Values estimated by a neural network for real and hypothetical materials (not first-principles results)

## crystalline Nb3TaN4 deposited on a-Al2O3, interfacial oxygen 7 nm⁻²
ML-r2SCAN meta-GGA results
remark: a learned potential made the glass
work per unit area to separate the interface without relaxation: 3.51 J/m²

## largely disordered Zr3Ni deposited on a-ZrO2
ML-r2SCAN meta-GGA results
remark: a learned potential made the glass
work per unit area to separate the interface without relaxation: 4.34 J/m²

## largely disordered WPb deposited on a-HfO2
ML-r2SCAN meta-GGA results
remark: a learned potential made the glass
work per unit area to separate the interface without relaxation: 0.57 J/m²

## Hf3Mg deposited on a-Al2O3
ML-r2SCAN meta-GGA results
remark: a learned potential made the glass
work per unit area to separate the interface without relaxation: 2.55 J/m²

## LuPt deposited on a-Al2O3
ML-r2SCAN meta-GGA results
remark: a learned potential made the glass
work per unit area to separate the interface without relaxation: 2.46 J/m²

## LaPt on amorphous HfO2
ML-r2SCAN meta-GGA results
remark: a learned potential made the glass
work per unit area to separate the interface without relaxation: 2.73 J/m²

## Al3Ti deposited on a-SiO2
ML-r2SCAN meta-GGA results
remark: a learned potential made the glass
work per unit area to separate the interface without relaxation: 0.80 J/m²

## crystalline AuRu deposited on a-Al2O3
ML-r2SCAN meta-GGA results
remark: a learned potential made the glass
work per unit area to separate the interface without relaxation: 0.87 J/m²

## Re3Pd deposited on a-ZrO2
ML-r2SCAN meta-GGA results
remark: a learned potential made the glass
work per unit area to separate the interface without relaxation: 1.86 J/m²

## crystalline WZrC2 deposited on a-ZrO2
ML-r2SCAN meta-GGA results
remark: a learned potential made the glass
work per unit area to separate the interface without relaxation: 2.05 J/m²

## crystalline NbScN2 on amorphous ZrO2 with 2 O/nm² between them
ML-r2SCAN meta-GGA results
remark: a learned potential made the glass
work per unit area to separate the interface without relaxation: 4.06 J/m²

## CuSi3 deposited on a-Al2O3
ML-r2SCAN meta-GGA results
remark: a learned potential made the glass
work per unit area to separate the interface without relaxation: 1.59 J/m²

## AlRu deposited on a-SiO2
ML-r2SCAN meta-GGA results
remark: a learned potential made the glass
work per unit area to separate the interface without relaxation: 0.94 J/m²

## crystalline Tc3Pt deposited on a-Al2O3
ML-r2SCAN meta-GGA results
remark: a learned potential made the glass
work per unit area to separate the interface without relaxation: 1.80 J/m²

## Ni3Ru on amorphous ZrO2
ML-r2SCAN meta-GGA results
remark: a learned potential made the glass
work per unit area to separate the interface without relaxation: 1.98 J/m²

## crystalline La3Ru deposited on a-ZrO2, interfacial oxygen 2 nm⁻²
ML-r2SCAN meta-GGA results
remark: a learned potential made the glass
work per unit area to separate the interface without relaxation: 4.17 J/m²

## largely disordered Pt3Cu on amorphous Al2O3
ML-r2SCAN meta-GGA results
remark: a learned potential made the glass
work per unit area to separate the interface without relaxation: 1.31 J/m²

## MoBe deposited on a-SiO2
ML-r2SCAN meta-GGA results
remark: a learned potential made the glass
work per unit area to separate the interface without relaxation: 1.87 J/m²

## Ni3In deposited on a-HfO2, interfacial oxygen 4.5 nm⁻²
ML-r2SCAN meta-GGA results
remark: a learned potential made the glass
work per unit area to separate the interface without relaxation: 2.41 J/m²

## Zr3Nb deposited on a-ZrO2
ML-r2SCAN meta-GGA results
remark: a learned potential made the glass
work per unit area to separate the interface without relaxation: 4.14 J/m²

## crystalline AgHf on amorphous HfO2
ML-r2SCAN meta-GGA results
remark: a learned potential made the glass
work per unit area to separate the interface without relaxation: 3.04 J/m²

## In3Co on amorphous ZrO2
ML-r2SCAN meta-GGA results
remark: a learned potential made the glass
work per unit area to separate the interface without relaxation: 0.45 J/m²

## crystalline Ta3MoC4 on amorphous Al2O3
ML-r2SCAN meta-GGA results
remark: a learned potential made the glass
work per unit area to separate the interface without relaxation: 1.29 J/m²

## largely disordered Ta3Ir deposited on a-HfO2, interfacial oxygen 2 nm⁻²
ML-r2SCAN meta-GGA results
remark: a learned potential made the glass
work per unit area to separate the interface without relaxation: 3.75 J/m²